Output of a DFT surrogate for materials that may not exist (not first-principles results)

At the ML-r2SCAN with HSE06 band edges level, Nb3Pb in contact with ZnO(10-10) (remark: this method failed a lab check) shows a Schottky barrier Φn of -0.10 eV.
According to ML-r2SCAN with HSE06 band edges, LaZn in contact with AlGaN2(10-10) (remark: this method failed a lab check) has a Schottky barrier Φn of 1.87 eV.
According to ML-r2SCAN with HSE06 band edges, PtPb4 in contact with H-terminated diamond(001) (remark: this method failed a lab check) has a Schottky barrier Φn of 4.91 eV.
At the ML-r2SCAN with HSE06 band edges level, NiSi in contact with AlGaN2(0001) (remark: this method failed a lab check) shows a Schottky barrier Φn of 1.72 eV.
At the ML-r2SCAN with HSE06 band edges level, Hf2Ga in contact with InAlAs2(110) (remark: this method failed a lab check) shows a Schottky barrier Φn of 0.37 eV.
At the ML-r2SCAN with HSE06 band edges level, Pd3Pb in contact with GaAs(001) (remark: this method failed a lab check) shows a Schottky barrier Φn of 0.70 eV.
At the ML-r2SCAN with HSE06 band edges level, TiSi in contact with SiGe(001) (remark: this method failed a lab check) shows a Schottky barrier Φn of 0.62 eV.
According to ML-r2SCAN with HSE06 band edges, PtSn2 in contact with Ge(001) (remark: this method failed a lab check) has a Schottky barrier Φn of 0.68 eV.
At the ML-r2SCAN with HSE06 band edges level, VPt3 on GaN(0001) (remark: this method failed a lab check) shows a Schottky barrier Φn of 1.22 eV.
At the ML-r2SCAN with HSE06 band edges level, NiP in contact with 4H-SiC(000-1) (remark: this method failed a lab check) shows a Schottky barrier Φn of 1.22 eV.
At the ML-r2SCAN with HSE06 band edges level, Be4B in contact with ZnO(0001) (remark: this method failed a lab check) shows a Schottky barrier Φn of -0.87 eV.
According to ML-r2SCAN with HSE06 band edges, Na on c-BN(110) (remark: this method failed a lab check) has a Schottky barrier Φn of 1.32 eV.
At the ML-r2SCAN with HSE06 band edges level, ZrOs in contact with Si(110), with interfacial Pt (remark: this method failed a lab check) shows a Schottky barrier Φn of 0.49 eV.
According to ML-r2SCAN with HSE06 band edges, AuPb3 in contact with InGaAs2(001) (remark: this method failed a lab check) has a Schottky barrier Φn of 0.09 eV.
According to ML-r2SCAN with HSE06 band edges, ScB2 on Si(111), with segregated Zn (remark: this method failed a lab check) has a Schottky barrier Φn of 0.45 eV.
At the ML-r2SCAN with HSE06 band edges level, Pd3B in contact with N-terminated diamond(111) (remark: this method failed a lab check) shows a Schottky barrier Φn of 0.75 eV.